Neither calculated nor measured, every value below is a machine-learned model's estimate of what the named method would find. Some random noise has been added.

For an extra W atom between lattice sites at the Ge(110) face beneath a layer of YSi (CrB type) (remark: an idealized interface), the surrogate r²SCAN segregation energy (best interface site versus semiconductor bulk, negative values favour pile-up) is -3.4 eV.
For a pair made of vanadium incorporated on the Ge sublattice and interstitial Ag in zincblende SiGe (F-43m, No. 216, an ordered alloy), the Eb for neutral defects (positive if bound) at the surrogate HSE06 level of theory is 1.9 eV.
According to surrogate HSE06, the total binding energy (energy released on assembling the neutral cluster from isolated neutral defects) for a vacant site bordered by one In and two C in substitutional positions in diamond cubic Si (Fd-3m) equals 2.9 eV.
In surrogate r²SCAN, the relaxed work of separation associated with an interface holding 4.4 atoms/nm² of F between Rh(001) and zircon-type ScPO4(100) (remark: not checked against measurements) is 0.7 J/m².
